Machine-learning estimates, not calculations

## α-quartz silica (P3221, No. 154), Y-for-Si substitution adjacent to K at an interstitial site (Y_Si–K_i)
ML-predicted HSE06 hybrid DFT results
association energy (Fermi energy at the conduction band edge, isolated defects minus complex): -0.03 eV

## wurtzite zinc oxide (P63mc, No. 186), Fe-for-Zn substitution adjacent to an In-for-Zn substitution (FeZn–InZn)
ML-estimated HSE06 hybrid DFT results
association energy ((Fe_Zn-In_Zn)^{2+} formed from Fe_Zn^{+} + In_Zn^{+}, isolated defects minus complex): -0.4 eV

## 2H-WS2 (P63/mmc), Ca on W's site next to Ta on W's site
ML-HSE06 hybrid DFT results
association energy (Fermi energy at the conduction band edge, isolated defects minus complex): -1.11 eV

## 2H-molybdenum disulfide, Sc-for-Mo substitution adjacent to a Ti-for-Mo substitution (ScMo–TiMo)
surrogate HSE06 hybrid DFT results
association energy ((Sc_Mo-Ti_Mo)^{2-} formed from Sc_Mo^{-} + Ti_Mo^{-}, isolated defects minus complex): -0.11 eV

## wurtzite BeO (P63mc), C on Be's site next to Mo on Be's site
ML-HSE06 hybrid DFT results
association energy ((C_Be-Mo_Be)^{0} formed from C_Be^{0} + Mo_Be^{0}, isolated defects minus complex): 1.72 eV

## wurtzite aluminum nitride (P63mc, No. 186), I-for-N substitution adjacent to O at an interstitial site (I_N–O_i)
surrogate HSE06 hybrid DFT results
association energy (Fermi energy at mid-gap, isolated defects minus complex): 2.12 eV

## monoclinic ZrO2 (P21/c), Ti on Zr's site next to interstitial Na
estimated HSE06 hybrid DFT results
association energy ((Ti_Zr-Na_i)^{2+} formed from Ti_Zr^{+} + Na_i^{+}, isolated defects minus complex): 0.27 eV

## 3C-SiC (F-43m), Mn on Si's site next to Sn on C's site
ML-estimated HSE06 hybrid DFT results
association energy ((Mn_Si-Sn_C)^{+} formed from Mn_Si^{+} + Sn_C^{0}, isolated defects minus complex): 1.16 eV

## β-Si3N4 (P63/m), As on N's site next to Re on Si's site
ML-estimated HSE06 hybrid DFT results
association energy ((As_N-Re_Si)^{-} formed from As_N^{0} + Re_Si^{-}, isolated defects minus complex): 1.11 eV

## hexagonal La2O3 (P-3m1), N on O's site next to Zn on La's site
estimated HSE06 hybrid DFT results
association energy ((N_O-Zn_La)^{2-} formed from N_O^{-} + Zn_La^{-}, isolated defects minus complex): 0.17 eV

## wurtzite GaN (P63mc), F on N's site next to interstitial Be
ML-predicted HSE06 hybrid DFT results
association energy (Fermi energy at the valence band edge, isolated defects minus complex): -1.8 eV

## boron nitride (F-43m, No. 216), Mg-for-B substitution adjacent to Ni at an interstitial site (Mg_B–Ni_i)
ML-predicted HSE06 hybrid DFT results
association energy ((Mg_B-Ni_i)^{0} formed from Mg_B^{-} + Ni_i^{+}, isolated defects minus complex): 1.56 eV

## 2H-tungsten diselenide, Be-for-W substitution adjacent to a K-for-W substitution (BeW–KW)
ML-estimated HSE06 hybrid DFT results
association energy ((Be_W-K_W)^{3-} formed from Be_W^{2-} + K_W^{-}, isolated defects minus complex): 1.36 eV

## alpha-Al2O3 (R-3c), Hf on Al's site next to interstitial N
ML-predicted HSE06 hybrid DFT results
association energy ((Hf_Al-N_i)^{2+} formed from Hf_Al^{+} + N_i^{+}, isolated defects minus complex): -0.04 eV

## zinc-blende ZnSe (F-43m), Al on Zn's site next to Mg on Zn's site
estimated HSE06 hybrid DFT results
association energy ((Al_Zn-Mg_Zn)^{+} formed from Al_Zn^{+} + Mg_Zn^{0}, isolated defects minus complex): 0.07 eV

## monoclinic HfO2 (P21/c), La on Hf's site next to interstitial O
surrogate HSE06 hybrid DFT results
association energy (Fermi energy at mid-gap, isolated defects minus complex): 0.17 eV

## c-indium oxide, As-for-In substitution adjacent to N at an interstitial site (As_In–N_i)
surrogate HSE06 hybrid DFT results
association energy ((As_In-N_i)^{4+} formed from As_In^{2+} + N_i^{2+}, isolated defects minus complex): -0.88 eV

## ordered Hf0.5Zr0.5O2 (Pc, No. 7), Li at an interstitial site adjacent to N at an interstitial site (Li_i–N_i), ordered alloy
ML-estimated HSE06 hybrid DFT results
association energy ((Li_i-N_i)^{4+} formed from Li_i^{+} + N_i^{3+}, isolated defects minus complex): -0.04 eV

## cubic Sc2O3 (Ia-3), Cd on Sc's site next to Nb on Sc's site
ML-predicted HSE06 hybrid DFT results
association energy (neutral defects, isolated defects minus complex): 3.64 eV

## tetragonal SrTiO3 (I4/mcm), Mn on Ti's site next to Ta on Ti's site
surrogate HSE06 hybrid DFT results
association energy ((Mn_Ti-Ta_Ti)^{+} formed from Mn_Ti^{0} + Ta_Ti^{+}, isolated defects minus complex): -0.01 eV

## diamond (carbon), substitutional As impurity adjacent to Cu at an interstitial site (As_C–Cu_i)
estimated HSE06 hybrid DFT results
association energy ((As_C-Cu_i)^{0} formed from As_C^{+} + Cu_i^{-}, isolated defects minus complex): 2.1 eV

## c-silicon, substitutional Ga impurity adjacent to a substitutional Se impurity (GaSi–SeSi)
ML-estimated HSE06 hybrid DFT results
association energy ((Ga_Si-Se_Si)^{+} formed from Ga_Si^{-} + Se_Si^{2+}, isolated defects minus complex): 1.41 eV

## zinc-blende gallium phosphide, C-for-P substitution adjacent to a Si-for-Ga substitution (CP–SiGa)
estimated HSE06 hybrid DFT results
association energy (neutral defects, isolated defects minus complex): 2.85 eV

## cubic indium phosphide (F-43m, No. 216), B-for-In substitution adjacent to a Ti-for-In substitution (BIn–TiIn)
ML-predicted HSE06 hybrid DFT results
association energy (Fermi energy at the conduction band edge, isolated defects minus complex): -0.02 eV

## germanium-I, Li at an interstitial site adjacent to Li at an interstitial site (Li_i–Li_i)
surrogate HSE06 hybrid DFT results
association energy (Fermi energy at the conduction band edge, isolated defects minus complex): 0 eV

## sinoite (disilicon dinitride oxide), Mn-for-Si substitution adjacent to a Ta-for-Si substitution (MnSi–TaSi)
ML-estimated HSE06 hybrid DFT results
association energy ((Mn_Si-Ta_Si)^{0} formed from Mn_Si^{-} + Ta_Si^{+}, isolated defects minus complex): 1.35 eV

## rutile TiO2 (P42/mnm), Na on Ti's site next to a vacancy of Ti
estimated HSE06 hybrid DFT results
association energy (Fermi energy at mid-gap, isolated defects minus complex): -0.6 eV

## beta-gallium oxide (C2/m, No. 12), Be-for-Ga substitution adjacent to Ni at an interstitial site (Be_Ga–Ni_i)
ML-estimated HSE06 hybrid DFT results
association energy ((Be_Ga-Ni_i)^{0} formed from Be_Ga^{-} + Ni_i^{+}, isolated defects minus complex): 1.06 eV

## α-SnO (P4/nmm), W on Sn's site next to interstitial N
surrogate HSE06 hybrid DFT results
association energy (Fermi energy at mid-gap, isolated defects minus complex): 1.16 eV

## zinc-blende gallium arsenide (F-43m, No. 216), Zr-for-Ga substitution adjacent to N at an interstitial site (Zr_Ga–N_i)
ML-HSE06 hybrid DFT results
association energy (Fermi energy at the valence band edge, isolated defects minus complex): 0.14 eV

## zinc-blende ZnTe, Mg-for-Zn substitution adjacent to a Te vacancy (MgZn–VTe)
ML-HSE06 hybrid DFT results
association energy ((Mg_Zn-V_Te)^{0} formed from Mg_Zn^{0} + V_Te^{0}, isolated defects minus complex): 0.35 eV

## tetragonal rutile tin dioxide, Ge-for-Sn substitution adjacent to a Sr-for-Sn substitution (GeSn–SrSn)
surrogate HSE06 hybrid DFT results
association energy ((Ge_Sn-Sr_Sn)^{2-} formed from Ge_Sn^{0} + Sr_Sn^{2-}, isolated defects minus complex): 0.26 eV